Machine-learning estimates, not calculations

P-6m2 tungsten carbide (10-11) deposited on P-3m1 tantalum hemicarbide (0001) was studied in ML-predicted r²SCAN+rVV10, where its work of separation W_sep equals 5.75 J/m².
Fd-3m LaPt2(110) deposited on Cc dicopper tin trisulfide (010) was studied in ML-predicted r²SCAN+rVV10 (remark: this method failed a lab check: work of separation), where its work of separation W_sep equals 2.37 J/m².
Im-3m sodium(100) deposited on P63/mmc dihafnium sulfide (0001) was studied in ML-predicted r²SCAN+rVV10, where its work of separation W_sep equals 1.52 J/m².
Within ML-predicted r²SCAN+rVV10, Cmce P(010) on F-43m InSb(100) is found to have a work of separation W_sep of 0.37 J/m².
Fm-3m Au(100) on Fm-3m SrO(100) was studied in ML-predicted r²SCAN+rVV10 (remark: this method failed a lab check: work of separation), where its work of separation W_sep equals 0.9 J/m².
Within ML-predicted r²SCAN+rVV10, Pm-3m ThRh3(111) deposited on Pm-3m scandium trialuminide (111) is found to have a work of separation W_sep of 4.01 J/m².
Within ML-predicted r²SCAN+rVV10, Fm-3m silver(110) deposited on I-42d silica(100) (remark: this method failed a lab check: work of separation) is found to have a work of separation W_sep of 1.57 J/m².
Within ML-predicted r²SCAN+rVV10, Fm-3m Co2MnSi(110) deposited on P21/m Bi2In4S9(001) (remark: this method failed a lab check: work of separation) is found to have a work of separation W_sep of 1.75 J/m².